# Values estimated by a neural network for materials that may not exist

Calculations on Ti2AlC on Ge(001) with ML-r2SCAN with HSE06 band edges (remark: this method failed a lab check) yield a barrier height Φ$_{Bn}$ of 0.43 eV.